Surrogate-model predictions for known or invented materials (not simulated directly):

We ran ML-r2SCAN+rVV10 on IrBrSe4 (space group P-1) (temperature: 300) and found that its isotope-pure κph at T = 300 K, averaged over directions (BTE, r2SCAN) is 2.99 W/mK.
We ran ML-r2SCAN+rVV10 on Be2Zn2MgTe5 (space group No. 115) and found that its isotope-pure κph at T = 300 K, averaged over directions (BTE, r2SCAN) is 14.6 W/mK.
We ran ML-r2SCAN on Zn4NaSb3O12 (space group No. 146) (at 300 K) and found that its κL (isotopically pure) is 5.8 W/mK.
When Cr2Ga3Y3O12 (space group No. 230) (at 300 K) is calculated with ML-r2SCAN+U, the κL (isotopically pure) is 9.0 W/mK.